Machine-learning estimates for known or invented materials

When amorphous Hf44B44Si12 oxynitride with 38% N is calculated with ML-r2SCAN+rVV10 (remark: a learned potential made the glass), the energy of formation ΔE_f is -2.38 eV atom⁻¹.

When a-Ge₀.₄₈Al₀.₄₃Mg₀.₀₉O₁.₆₉₅ is calculated with ML-r2SCAN+rVV10 (remark: a learned potential made the glass), the energy of formation ΔE_f is -2.40 eV atom⁻¹.

We ran ML-r2SCAN+rVV10 on amorphous Hf72Si28 oxide (remark: a learned potential made the glass) and found that its energy of formation ΔE_f is -3.49 eV atom⁻¹.

We ran ML-r2SCAN+rVV10 on a-Ga₆Ge₇Te₈₇ (remark: a learned potential made the glass) and found that its energy of formation ΔE_f is 0.05 eV atom⁻¹.

We ran ML-r2SCAN+rVV10 on amorphous Si50B33Mg17 oxynitride with 50% N (remark: a learned potential made the glass) and found that its energy of formation ΔE_f is -1.87 eV atom⁻¹.

When a-Mg₀.₅₇B₀.₄₃O₁.₂₁₅ is calculated with ML-r2SCAN+rVV10 (remark: a learned potential made the glass), the energy of formation ΔE_f is -2.80 eV atom⁻¹.

We ran ML-r2SCAN+rVV10 on amorphous Ge37As23Sb6Se34 (remark: a learned potential made the glass) and found that its energy of formation ΔE_f is -0.03 eV atom⁻¹.

We ran ML-r2SCAN+rVV10 on a-C₈Te₉₂ (2.349 g/cc) (remark: a learned potential made the glass) and found that its energy of formation ΔE_f is 0.27 eV atom⁻¹.

When amorphous Ge17Sb11Sn7Se65 is calculated with ML-r2SCAN+rVV10 (remark: a learned potential made the glass), the energy of formation ΔE_f is -0.21 eV atom⁻¹.

When amorphous Sn63Al23Ga14 oxide is calculated with ML-r2SCAN+rVV10 (remark: a learned potential made the glass), the energy of formation ΔE_f is -2.06 eV atom⁻¹.

We ran ML-r2SCAN+rVV10 on a-Al₀.₄₂Y₀.₃₃Hf₀.₂₅O₁.₆₂₅ (remark: a learned potential made the glass) and found that its energy of formation ΔE_f is -3.59 eV atom⁻¹.

When amorphous Ni68Si18B14 is calculated with ML-r²SCAN (remark: a learned potential made the glass), the energy of formation ΔE_f is -0.28 eV atom⁻¹.